Estimates from a network trained on simulations for materials that may not exist (not simulated directly)

According to ML-r²SCAN, PtGeOS (Pbcm) (evaluated at temperature T = 300 K) has a phonon frequency at which cumulative κ_lat reaches 50% of the total of 45.7 cm^-1.

At the ML-r²SCAN level, Ba4MgV2In7Ni3 (R-3m) shows an unscreened Drude plasma energy of 1.90 eV.